compound  symmetry  method  shear modulus [GPa]
Ge3HfO8  P-3m1, no. 164  ML-r²SCAN  113